Estimated by a model fitted to DFT

Compound	Functional	Remark	Work of separation [J/m²]
P-6m2 ZrTe(10-10) on P-43m Cu3VSe4(110)	ML-estimated r2SCAN+rVV10	this method failed a lab check: work of separation	0.56
Pm-3m ErMg(111) on P4/mmm FePd(001)	ML-estimated r2SCAN+rVV10	-	3.37
NiGe(001) (Pnma)/SrO(100) (Fm-3m) interface	ML-estimated r2SCAN+rVV10	this method failed a lab check: work of separation	0.91
Rb2TeCl6(110) (Fm-3m)/BN(110) (F-43m) interface	ML-estimated r2SCAN+rVV10	-	0.29
Ibam Ba2ZnSb2(010) on R-3m Cs2O(0001)	ML-estimated r2SCAN+rVV10	-	0.22
MoSi2(001) (I4/mmm)/PrMg2(100) (Fd-3m) interface	ML-estimated r2SCAN+rVV10	-	3.21
Pnma SrCO3(001) on P3121 GeO2(10-10)	ML-estimated r2SCAN+rVV10	-	1.05
PrCd(111) (Pm-3m)/Sr3V2O8(0001) (R-3m) interface	ML-estimated r2SCAN+rVV10	this method failed a lab check: work of separation	1.51
Co2MnGa(110) (Fm-3m)/Si3N4(10-10) (P31c) interface	ML-estimated r2SCAN+rVV10	this method failed a lab check: work of separation	2.63
InTe(111) (Fm-3m)/ScGe2(021) (Cmcm) interface	ML-estimated r2SCAN+rVV10	-	1.16
Pd4Se(110) (P-42_1c)/Pt(100) (Fm-3m) interface	ML-estimated r2SCAN+rVV10	-	3.89
Ti2N(110) (P4_2/mnm)/Ta5B6(010) (Cmmm) interface	ML-estimated r2SCAN+rVV10	-	4.97